{"compound": "C3 Ca3 N3 Rh1", "space_group": "#176", "system": "(0001)-oriented surface", "method": "ML-r2SCAN", "surface energy per unit area [J m-2]": 0.68}
{"compound": "RaSrTm4O8", "space_group": "Pmc21", "method": "ML-PBE0", "static dielectric constant κ": 18.9}
{"compound": "La2YNi15", "space_group": "P6/mmm", "method": "ML-r2SCAN", "E_f [eV/atom]": -0.23}
{"compound": "Ag3 Cl6 Gd1", "space_group": "#5", "system": "(10-1)-oriented surface", "method": "ML-RPBE", "OH adsorption energy using the revised PBE functional of Hammer, Hansen and Nørskov [eV]": 1.28}
{"compound": "amorphous Si0.84Ca0.16O0.978N0.575", "method": "ML-r2SCAN", "remark": "a learned potential made the glass", "static relative permittivity εr": 7.22}
{"compound": "In21 Ru6 Si14 Sn15", "space_group": "#25", "method": "ML-r2SCAN", "unscreened plasma frequency [eV]": 2.16}
{"compound": "As10 Cs2 Li2 P2 Pb1 Si11", "space_group": "#6", "method": "ML-r2SCAN", "E_f [eV/atom]": -0.29}
{"compound": "RbNiCl3", "space_group": "Pm-3m", "method": "ML-r²SCAN+U and HSE06", "static dielectric constant κ": 6.7}
{"compound": "Au2 Pd3 Sb1", "space_group": "#164", "system": "(11-20)-oriented surface", "method": "ML-r2SCAN", "surface energy per unit area [J m-2]": 0.96}
{"compound": "Y3Tl in contact with a-ZrO2", "method": "ML-r2SCAN", "remark": "a learned potential made the glass; this method failed a lab check", "effective metal work function [eV]": 3.57}
{"compound": "Gd3 Mn2 N3 Si2", "space_group": "#139", "method": "ML-r2SCAN", "E_f [eV/atom]": -1.25}
{"compound": "KErS2(10-11)/Ca3SnO(110) heterointerface", "method": "ML-r²SCAN+rVV10 with HSE06 band edges", "remark": "4f levels left out", "VBM of KErS2 relative to Ca3SnO [eV]": -3.59}
{"compound": "P42/mnm FeF2(001) on I4/m Ga2Te5(100)", "method": "ML-r²SCAN+rVV10 with HSE06 band edges", "VBM of FeF2 relative to Ga2Te5 [eV]": -0.12}
{"compound": "Li6 N6 Ti2 Zr1", "space_group": "#162", "method": "ML-r2SCAN", "effective mass of electrons [m0]": 0.89}
{"compound": "CuGaTe2(110)/BiCuS2(001) heterointerface", "method": "ML-r²SCAN+rVV10 with HSE06 band edges", "VBM of CuGaTe2 relative to BiCuS2 [eV]": 0.97}
{"compound": "Au4 Sr5", "space_group": "#14", "system": "(100)-oriented surface", "method": "ML-r2SCAN", "WF [eV]": 2.81}
{"compound": "PbTiO3/LaGa0.5Sc0.5O3 heterostructure grown on Ba0.5Pb0.5TiO3(001)", "method": "an ML model of a dielectric-dependent hybrid + SOC", "remark": "this method failed a lab check", "CBM of LaGa0.5Sc0.5O3 relative to PbTiO3 [eV]": 3.10}
{"compound": "As3 Si1 Ti4", "space_group": "#187", "method": "ML-r2SCAN", "E_f [eV/atom]": -0.94}
{"compound": "Br1 C2 In2 Ta1", "space_group": "#187", "method": "ML-r2SCAN", "compression modulus [GPa]": 54}
{"compound": "Ba2 Co1 O6 Rh1", "space_group": "#139", "method": "ML-r²SCAN+U", "modulus of rigidity [GPa]": 74}
{"compound": "Bi16RuPt3", "space_group": "Cmce", "method": "ML-r2SCAN", "estimated Eg [eV]": 0.00}
{"compound": "Au2 O5 Pt1", "space_group": "#65", "method": "ML-r2SCAN", "high-frequency dielectric constant ε∞": 9.2}
{"compound": "Ga2 Ge1 Mn1 N4", "space_group": "#121", "system": "(110)-oriented surface, from the bulk band edges", "method": "ML-HSE06", "ionization potential (IP) [eV]": 5.86}
{"compound": "Ni(001) on BaWO4(101) (scheelite structure)", "method": "ML-r²SCAN+rVV10 with HSE06 band edges", "ΦBn [eV]": 2.21}
{"compound": "AlAs0.375P0.625/Zn0.75Cd0.25S0.5Te0.5 heterostructure grown on InP(001)", "method": "ML-HSE06 + SOC", "remark": "this method failed a lab check", "VBM of AlAs0.375P0.625 relative to Zn0.75Cd0.25S0.5Te0.5 [eV]": -0.02}
{"compound": "Nb3 Nd1 O9", "space_group": "#62", "system": "Hf substituting for Nd (Hf_Nd)", "method": "ML-HSE06", "remark": "further charges may be stable; 4f levels left out", "(1+/0) thermodynamic transition level above the valence band edge [eV]": 3.68}
{"compound": "Ag1 C1 Ti3", "space_group": "#221", "method": "ML-PBEsol", "modulus of rigidity [GPa]": 107}
{"compound": "amorphous Ge0.8Ca0.2O1.8 on 4H-SiC", "method": "ML-r²SCAN with hybrid band edges", "remark": "a learned potential made the glass; this method failed a lab check", "conduction band offset (barrier for electrons) [eV]": 0.03}
{"compound": "Ca1 Mg2", "space_group": "#227", "system": "(111)-oriented surface", "method": "ML-r2SCAN", "NH2 adsorption energy using the regularized-restored SCAN (r²SCAN) functional [eV]": -1.44}
{"compound": "Al8 K1 Mg3", "space_group": "#156", "method": "ML-r2SCAN", "modulus of rigidity [GPa]": 28.0}
{"compound": "Al54 La5 Os12", "space_group": "#191", "method": "ML-r2SCAN", "estimated Eg [eV]": 0.00}
{"compound": "Pd(111) coating on LiF(001)", "method": "ML-r²SCAN+rVV10", "remark": "this method failed a lab check", "work of separation [J m-2]": 0.48}